At the ML-r²SCAN+rVV10 with HSE06 band edges level, P2/c MgWO4(110) on P-3m1 Ba5Ta4O15(0001) shows a valence-band offset (MgWO4 minus Ba5Ta4O15) of -1.1 eV.